Machine-learning estimates, not calculations

Compound; Functional; Remark; Work of separation [J/m²]
Fm-3m YB12(110) on Pnma CaTiO3(100); ML-r²SCAN+rVV10; this method failed a lab check: work of separation; 2
BaAu2P4(001) deposited on c-BN(110); ML-r²SCAN+rVV10; -; 0.58
nickel monosilicide (111) deposited on aluminum arsenide (110); ML-r²SCAN+rVV10; this method failed a lab check: work of separation; 1.77
Nb5N6(0001) deposited on HgIn(11-20); ML-r²SCAN+rVV10; -; 1.88
Mg(0001) on MoSi2(101) (molybdenum disilicide structure); ML-r²SCAN+rVV10; this method has passed no lab check, and failed one on pairs that react; 2.08
Fm-3m HfB12(111) on P63/mmc Mg(0001); ML-r²SCAN+rVV10; -; 4.06
cadmium cyanamide (11-20) deposited on perovskite calcium stannate (001); ML-r²SCAN+rVV10; -; 1.3
iron monostannide (0001) deposited on thulium(10-10); ML-r²SCAN+rVV10; -; 3.02
P63/m Ti3Se4(10-10) on P42/mnm RuO2(100); ML-r²SCAN+rVV10; -; 2.14
R-3m Y2C(0001) on Pnnm Pd2B(110); ML-r²SCAN+rVV10; -; 2.97
Zr5Si3(10-10) deposited on ruthenium diboride (110); ML-r²SCAN+rVV10; -; 4.42
ruthenium(0001) deposited on barium trisulfide (100); ML-r²SCAN+rVV10; this method failed a lab check: work of separation; 2.86
ruthenium aluminide (110)/rutile-type germanium dioxide (100) interface; ML-r²SCAN+rVV10; this method failed a lab check: a work of adhesion's change between two substrates; 1.86
strontium oxide (100) deposited on barium calcium tungstate (001); ML-r²SCAN+rVV10; -; 0.94
scandium monogermanide (111) deposited on Pd2B(010); ML-r²SCAN+rVV10; -; 2.37
silver subfluoride (01-11) deposited on YCuS2(100); ML-r²SCAN+rVV10; this method failed a lab check: work of separation; 1.76
ErAuSn(110) deposited on zirconium disulfide (0001); ML-r²SCAN+rVV10; -; 1.23
CuAu3(111) deposited on copper(110); ML-r²SCAN+rVV10; -; 3
yttrium dodecaboride (110) deposited on copper germanide (100); ML-r²SCAN+rVV10; -; 2.68
P63/mmc Ti3Al(0001) on C2/c SnNb2O6(100); ML-r²SCAN+rVV10; this method failed a lab check: work of separation; 1.72
YPd3(100) deposited on copper scandium oxide (11-20); ML-r²SCAN+rVV10; this method failed a lab check: work of separation; 2
hexagonal cadmium sulfide (10-10) deposited on Bi2OS2(001); ML-r²SCAN+rVV10; -; 0.41
Ti5Si4(100) deposited on niobium diarsenide (001); ML-r²SCAN+rVV10; -; 3.3
strontium titanate (100) deposited on magnesium germanium phosphide (100); ML-r²SCAN+rVV10; -; 0.86